SrZnF₄(101) covered by NbIr(110) | ML-r2SCAN+rVV10 with HSE06 band edges (remark: this method failed a lab check) | φBn: 1.64 eV